- CaFeAl3 (Pm-3m): ML-DFT (r2SCAN) plasma energy 2.19 eV
- MoGaAl (P1): ML-DFT (r2SCAN) plasma energy 1.87 eV
- Mg5V8Si3As2C4 (Pmmm): ML-DFT (r2SCAN) plasma energy 2.26 eV
- Sr3Sc2Sn7 (R-3m): ML-DFT (r2SCAN) plasma energy 3.26 eV
- TaCo3Si3Ni3Mo4 (Amm2): ML-r²SCAN, from the Fermi surface average Drude plasma frequency 1.88 eV
- TiCo4Pt3 (I4/mmm): ML-DFT (r2SCAN) plasma energy 3.98 eV
- La4As3O4 (Amm2): ML-DFT (r2SCAN) plasma energy 1.90 eV
- Sr2Cu7P4 (Pmn21): ML-DFT (r2SCAN) plasma energy 2.35 eV
- Ca2TaO4 (I4/mmm): ML-r²SCAN+rVV10 plasma energy 3.22 eV
- BaMg5Au3 (Cmcm): ML-DFT (r2SCAN) plasma energy 4.06 eV
- Ag4Au5Pd (P4/mmm): ML-DFT (r2SCAN) plasma energy 7.34 eV
- Ba6RhPd2Pt (R3): ML-DFT (r2SCAN) plasma energy 2.11 eV
- Ni21Pd3Rh8 (P-1): ML-DFT (r2SCAN) plasma energy 4.32 eV
- Pd3CrS4 (P-43m): ML-DFT (r2SCAN) plasma energy 2.48 eV
- Cr3Pd13 (Imma): ML-DFT (r2SCAN) plasma energy 3.29 eV
- Ca14TeAl (Amm2): ML-DFT (r2SCAN) plasma energy 1.98 eV
- In2Cu4BiAu6 (Cm): ML-DFT (r2SCAN) plasma energy 5.27 eV
- Ti5Au6Al (Immm): ML-DFT (r2SCAN) plasma energy 3.04 eV
- YPdAu (P2/m): ML-DFT (r2SCAN) plasma energy 4.19 eV
- Hf2IrN (R-3m): ML-DFT (r2SCAN) plasma energy 5.26 eV
- Y2InSi5Mo3Pd5 (P21/c): ML-DFT (r2SCAN) plasma energy 2.02 eV
- Ho2Rh3Ga (P-42m): ML-DFT (r2SCAN) plasma energy 3.23 eV
- Zr3Zn2InAu2 (P41212): ML-DFT (r2SCAN) plasma energy 2.39 eV
- ZrTi6Ni7Ag7Sn11 (I4mm): ML-DFT (r2SCAN) plasma energy 2.17 eV